Surrogate-model predictions

{"compound": "Cmcm CrB(010) on Im-3m Mo(100)", "method": "ML-r2SCAN+rVV10", "work of interfacial separation [J/m^2]": 5.51}
{"compound": "P-3m1 SiTe2(0001) on P63/mmc Dy(0001)", "method": "ML-r2SCAN+rVV10", "work of interfacial separation [J/m^2]": 2.4}
{"compound": "monoclinic ZnV₂O₆ (001) grown on monoclinic HfO₂ (101̄)", "method": "ML-r2SCAN+rVV10", "work of interfacial separation [J/m^2]": 1.77}
{"compound": "TiAl (101) deposited on B-terminated TaB₂ (0001)", "method": "ML-r2SCAN+rVV10", "remark": "this method has passed no lab check, and failed one on pairs that react", "work of separation (WoS) [J/m^2]": 4.16}
{"compound": "orthorhombic YCuS₂ (001) grown on rhombohedral Sr₂NI (0001)", "method": "ML-r2SCAN+rVV10", "work of interfacial separation [J/m^2]": 0.85}
{"compound": "rhombohedral Bi (011̄2) grown on hexagonal NbSi₂ (101̄0)", "method": "ML-r2SCAN+rVV10", "work of interfacial separation [J/m^2]": 1.7}
{"compound": "marcasite-type OsSb₂ (110) grown on tetragonal TeO₂ (101)", "method": "ML-r2SCAN+rVV10", "work of interfacial separation [J/m^2]": 0.46}
{"compound": "4H-CdBr₂ (0001) grown on tetragonal Ba₂HfS₄ (110)", "method": "ML-r2SCAN+rVV10", "work of interfacial separation [J/m^2]": 0.17}
{"compound": "Zn (0001) deposited on Ni₂B (101)", "method": "ML-r2SCAN+rVV10", "remark": "this method has passed no lab check, and failed one on pairs that react", "work of separation (WoS) [J/m^2]": 3.11}
{"compound": "P63/mmc Ti3AlC2(0001) on R3m InSe(0001)", "method": "ML-r2SCAN+rVV10", "remark": "this method failed a lab check: work of separation", "work of interfacial separation [J/m^2]": 2.34}
{"compound": "hexagonal Pt₂Ge (101̄0) grown on bcc Mo (110)", "method": "ML-r2SCAN+rVV10", "work of interfacial separation [J/m^2]": 4.59}
{"compound": "Im-3m Ta(110) on I4/mcm CuAl2(110)", "method": "ML-r2SCAN+rVV10", "work of interfacial separation [J/m^2]": 4}
{"compound": "trigonal NiTe₂ (0001) grown on hexagonal WN (0001)", "method": "ML-r2SCAN+rVV10", "work of interfacial separation [J/m^2]": 2.3}
{"compound": "orthorhombic Mo₂C (010) grown on β-Ta₂N (101̄0)", "method": "ML-r2SCAN+rVV10", "work of interfacial separation [J/m^2]": 6.82}
{"compound": "orthorhombic SrGd₂O₄ (001) grown on rock-salt TbN (100)", "method": "ML-r2SCAN+rVV10", "work of interfacial separation [J/m^2]": 1.03}
{"compound": "rhombohedral Y₂C (0001) grown on hexagonal ZnO (0001)B", "method": "ML-r2SCAN+rVV10", "remark": "this method failed a lab check: work of separation", "work of interfacial separation [J/m^2]": 3.43}